formula	space group	theory	elastic stiffness constant C$_{12}$ [GPa]
CaHf$_{2}$O$_{2}$(PO$_{4}$)$_{2}$	Fddd	ML-r2SCAN meta-GGA	78
SrLa$_{5}$Co$_{4}$Bi$_{2}$O$_{19}$	Pmm2	ML-r2SCAN meta-GGA	105